# Output of a DFT surrogate (not first-principles results)

film of WN(0001) on MgAl2O4(100), lattice match 2 by ML-r2SCAN+rVV10 with HSE06 band edges (remark: this method failed a lab check) -> electron barrier 2.85 eV
Gd2TaInFe2Te4 [P31m, No. 157] by ML-r2SCAN, quasi-harmonic to first order -> mean linear thermal expansion at 300 K by r2SCAN 12.5 10⁻⁶/K